Within ML-r2SCAN+D3, a-Ge33Sb22Te35Se10 (remark: a learned potential made the glass) is found to have a formation energy per atom of 0.03 eV per atom. A pair of Cu_P and P_Cu antisite defects in monoclinic CuTa2(P2O7)3 (space group P21/c, #14) (charge: 0) was studied in ML-r2SCAN+U, where its energy cost of swapping two nearby atoms equals 3.69 eV. trigonal PdOs2O6 (space group P321, #150) was studied in ML-HSE, where its predicted Eg equals 0.40 eV. orthorhombic La4Cr2Co2Ni2O13 (space group Fdd2, #43) was studied in ML-r2SCAN+U, where its predicted Eg equals 1.76 eV. Within ML-r2SCAN+U, K2MnGeF6 (space group R-3) is found to have an effective mass of a hole (m*h) of 2.28 m₀. Within ML-r2SCAN+rVV10, a-Si0.59Ge0.41O0.444N1.037 (remark: a learned potential made the glass) is found to have a tensile modulus of 161 GPa. Within an ML model of the study of a defect (r2SCAN+rVV10, against HSE06's band edges), a B-on-Te substitution in rhombohedral SnGe7Te8 (space group R3m, #160) (remark: further charges may be stable) is found to have a mid-gap defect formation energy in the most favourable chemical-potential limit of 1.99 eV. Within ML-r2SCAN+rVV10, monolayer MoSSe (S side down) on As(01-12) is found to have an ideal work of separation (unrelaxed) of 0.39 J/m². the interface between In(101) and NiSi(210) was studied in ML-r2SCAN+rVV10 (remark: this method failed a lab check), where its ideal work of separation (W_sep) equals 1.82 J/m². The (102) surface plane of orthorhombic Gd2YIn3O9 (space group Pnma, #62) was studied in ML-r²SCAN, where its surface energy equals 1.34 J/m². orthorhombic LiSrIn4 (space group Cmcm, #63) was studied in ML-r2SCAN+rVV10, where its K0 equals 39.7 GPa. cubic CsH(100) on hexagonal WC(10-10) was studied in ML-r2SCAN+rVV10 (remark: this method failed a lab check), where its separation work equals 0.56 J/m². W in Al at 900 K was studied in ML-r²SCAN, where its free energy of solute segregation to grain boundaries equals -0.34 eV. Within ML-r²SCAN, trigonal Sr2LaCu2GaO7 (space group P3, #143) is found to have a predicted Eg of 0.49 eV. The (100) surface plane of cubic MgTiPt6 (space group Fm-3m, #225) was studied in ML-r²SCAN, where its WF equals 4.84 eV. Within ML-r2SCAN with HSE06 band edges, LaB6 on In2AsP(110) (remark: this method failed a lab check) is found to have an n-SBH of -0.16 eV. P63/mmc Mg(10-10) on Pmc21 AlGaN2(010) [wurtzite (10-10)], fit 3 was studied in ML-r2SCAN+rVV10 with HSE06 band edges (remark: this method failed a lab check), where its n-SBH equals 2.13 eV. rhombohedral Mg3WO6 (space group R3, #146) was studied in ML-HSE, where its optical dielectric constant equals 3.72. monoclinic Ag2MnSnSe4 (space group Pm, #6) was studied in ML-r2SCAN+rVV10 (remark: without LO-TO splitting), where its top zone-centre optical mode equals 244 cm⁻¹. Within ML-r²SCAN, amorphous 70.9Al2O3–29.1GeO2 (mol%) (remark: a learned potential made the glass) is found to have an εs of 8.9. Within an ML model of a dielectric-dependent hybrid+SOC, Ca0.5Pb0.5Zr0.5Hf0.5O3/LaAl0.5Sc0.5O3 on Sr0.5Pb0.5Hf0.5Sn0.5O3(001) (remark: this method failed a lab check) is found to have a conduction band discontinuity ΔEc (positive if higher in LaAl0.5Sc0.5O3) of 0.63 eV. the In0.5625Ga0.4375As0.5P0.5/Al0.4375Ga0.5625P0.1875Sb0.8125 interface (substrate: InP(001)) was studied in ML-HSE06+SOC (remark: this method failed a lab check), where its conduction band discontinuity ΔEc (positive if higher in Al0.4375Ga0.5625P0.1875Sb0.8125) equals 0.71 eV. Within ML-r2SCAN+rVV10, rhombohedral RbNdS2(0001) on cubic TiC(100) (remark: this method failed a lab check) is found to have a separation work of 0.26 J/m². Within ML-r2SCAN+U, AlGa3Co11Bi3O23 (space group C2/m) is found to have a K0 of 142 GPa.